Estimates, from a fitted model

Columns: ML-estimated Debye characteristic temperature [K]; ML-estimated melting point [K]; ML-estimated energy of formation [eV/atom]; ML-estimated modulus of rigidity [GPa]
Pb0.87Sn0.13S: 201 1155 -0.50 27.4
Re3Ge6.8Ga0.2: 429 1572 -0.04 110
Sr3Tb3Cu6Te9Se2: 204 1384 -1.13 22.1
Ga0.42Fe0.58Sb: 308 1053 -0.13 53
Si0.92Sn0.08: 523 1365 -0.01 56
Mn2Al3Fe3: 502 1580 -0.23 77
Mn3TiN: 496 1699 -0.63 99
YbRu4As12: 340 1490 -0.46 68
Re0.9Mo0.1: 381 3076 -0.01 164
CuIr2Te3.3S0.7: 172 1246 -0.30 27.6
DyZnGa: 333 1479 -0.60 59
P63 BaGa2O4: 356 1852 -2.59 37.2
Ag3Cu2SbO6: 257 1192 -0.80 26.8
Al1.2Co0.8: 602 1568 -0.47 89
Ti3Si2: 592 2410 -0.81 102
LuAlCu4: 313 1297 -0.33 53